Estimates, from a fitted model

Columns: ML-estimated band gap [eV]; ML-estimated bulk modulus [gigapascals]
SrMgTe2: 2.9 38
CsEuH3: 2.2 16
ZnSn0.98Ag0.02As2: 0.66 61
Zn0.21Mn0.79Ga2Se4: 2.5 44
Li0.32Na0.68AsSe2: 1.7 23
Zn0.71Cd0.29O: 2.7 130
NaCrO3: 1.4 42
Nd3NbTlRh3O12: 1.7 160
Ca3P3BrO10: 6.9 79
Y3S6O: 2.3 79
KV2I2.97Br0.03O13: 2.3 33
Sm3Al(SO)3: 2.9 110
SmYbS3: 1.8 80
Bi1.99Ga0.01S3: 1.3 37
Na0.7K0.3F: 10.7 42
Cu3As7O19: 2.4 110